ML estimates for real and hypothetical materials (not calculations):

| compound | space group | functional | conduction spin splitting coefficient α [eV Å] |
|---|---|---|---|
| Y2SnF8 | Cc | ML-r2SCAN+SOC | 0.1082 |
| K$_{3}$PS$_{4}$ | Pnma | ML-r2SCAN+SOC | 0.0000 |